- YSiAgF10 (space group Ima2): ML-r2SCAN AU 3
- lutetium aluminum garnet (LuAG): ML-r2SCAN AU 0.023
- Y4Al3InPt2 (space group P4mm): ML-r2SCAN AU 0.9
- tetragonal calcium nickel silicide (CaNi4Si2) (space group I4/mcm, #140): ML-r2SCAN AU 0.7
- orthorhombic silver uranium fluoride (Ag4UF8) (space group Pnma, #62): ML-r2SCAN+U AU 1.5
- Si64Ge4RhWAu3 (space group R3m): ML-r2SCAN AU 0.21
- P7H3OClF2 (space group P-1): ML-r2SCAN+rVV10 AU 2.6
- Cs3Zn10In2As6O34 (space group C2/m): ML-r2SCAN AU 0.7
- V8Si (space group Pm-3): ML-r2SCAN AU 0.06
- triclinic Br2 Cu2 H10 Mo10 N2 (space group P-1, #2): ML-r2SCAN+rVV10 AU 2.3
- tetragonal intermetallic CrRh4AuSn2 (space group P4/mmm, #123): ML-r2SCAN AU 1.2
- monoclinic intermetallic Mg2CuSn (space group P21/m, #11): ML-r2SCAN AU 1.4
- orthorhombic sodium strontium tantalum oxide (Na3Sr2TaO6) (space group Fddd, #70): ML-r2SCAN AU 0.23
- PtIr8 (space group I4/mmm): ML-r2SCAN AU 0.19
- orthorhombic intermetallic Ti3Cu4Sn4 (space group Immm, #71): ML-r2SCAN AU 0.3
- Sc2GaCo2Cu8SiC2 (space group Cm): ML-r2SCAN AU 0.7